ML-r2SCAN predicts that tetragonal GaGe2As (space group I-42d, no. 122) has a conduction-band effective mass of 0.055 m_0.

an ML model of the study of adsorption in HSE06 (starting from r2SCAN's structures) gives the epsilon-tungsten semicarbide(11-21) surface a HSE06-calculated hydrogen adsorption energy ΔE_H of -1.13 eV.

ML-r2SCAN predicts that YAu on BP(110) has an interfacial energy σ of 0.55 J m⁻².

ML-r2SCAN predicts that Ba3Cr on SiO2 (remark: a learned potential made the glass) has an unrelaxed W_sep of 2.92 J m⁻².

ML-r2SCAN+rVV10 predicts that the monoclinic C8H4O4Ni(001) surface (space group C2, no. 5) has a surface formation energy of 0.15 J m⁻².

ML-r2SCAN+rVV10 with HSE06 band edges gives O on As's site in Sr3Si2As4 (space group C2/c) (in the growth that favours it most) (remark: further charges may be stable) a defect formation energy E^f for a mid-gap Fermi level of 1.53 eV.

ML-r2SCAN predicts that glassy Ge17Sb24S59 (remark: a learned potential made the glass) has an ε(0) of 13.4.

ML-r2SCAN with HSE06 band edges gives Nd_Ba in orthorhombic barium metaniobate (space group Pbam, no. 55) (growth conditions most conducive to defect formation) (remark: further charges may be stable) a defect formation energy E^f for a mid-gap Fermi level of -1.20 eV.

ML-r2SCAN and r2SCAN+rVV10 gives orthorhombic Y3PS3 (space group Pmn2_1, no. 31) a static dielectric constant ε0 of 19.2.

ML-r2SCAN gives AgAl2 (space group I4/mcm) a predicted band gap of 0.00 eV.

ML-r2SCAN+rVV10 gives Pc Ag2ZnSiO4 (010) with a P-3m1 MgO2H2 (0001) overlayer (remark: this method failed a lab check) a work of separation of 0.65 J m⁻².

ML-r2SCAN+U and HSE06 gives monoclinic RbCr(Ge2O4)2·2H2O (space group C2/m, no. 12) a static dielectric constant ε0 of 6.6.

ML-r2SCAN gives a single iron impurity atom in cubic tin (space group Fd-3m, no. 227) a dissolution energy from the elemental solute of 2.20 eV.

ML-r2SCAN+rVV10 gives Ba2SbS (space group P4/mmm) an incompressibility of 36.9 GPa.

ML-r2SCAN+rVV10 with HSE06 band edges gives N_Se in monoclinic Bi2GeSe5 (space group P2_1/c, no. 14) (remark: further charges may be stable) an acceptor ionization energy (0/1-) of 0.14 eV.

ML-PBEsol predicts that Th(BH4)3 (space group Fm-3c) has an E_form of -0.18 eV atom⁻¹.

ML-r2SCAN+rVV10 with HSE06 band edges predicts that Sb(0001) on GaPO4(01−12) (berlinite structure) has an electron Schottky barrier of 2.20 eV.

ML-r2SCAN gives the ErSb/ZnTe (001) metal-semiconductor junction an interfacial energy σ of 0.01 J m⁻².

ML-r2SCAN gives orthorhombic PdSiO4 (space group Cmmm, no. 65) (at T = 300 K) a κL (isotopically pure) of 58 W/m·K.

ML-r2SCAN predicts that the (11-23) surface of Co3BeSi4 (space group R3m) has a surface formation energy of 1.85 J m⁻².

ML-r2SCAN predicts that the tetragonal CePt12(110) surface (space group I4/mmm, no. 139) has a r2SCAN-calculated adsorption energy E_ads for H2O of -0.83 eV.

ML-HSE06 predicts that glassy As25Sb19Te22O34 (remark: a learned potential made the glass) has a predicted bandgap energy with band tails omitted of 1.95 eV.

ML-HSE06 gives monoclinic SbErW2O8 (space group P2/c, no. 13) an optical permittivity ε_opt of 4.99.

ML-r2SCAN predicts that one magnesium and one barium atom with their lattice sites swapped in orthorhombic BaMgGe (space group Pnma, no. 62) (charge: 0) has a formation energy of a close antisite pair of 1.70 eV.